According to ML-DFT-r2SCAN, TiNb4Sn (space group P-31m) has an average elastic wave velocity vm of 2.78 km s⁻¹.

According to ML-DFT-r2SCAN, GdCuGe2 (space group Cmcm) has an average elastic wave velocity vm of 2.55 km s⁻¹.